# Surrogate-model predictions for known or invented materials (not simulated directly)

[ML-r²SCAN+rVV10] amorphous Si64Ba36 oxynitride with 50% N (remark: a learned potential made the glass): E-modulus = 80 GPa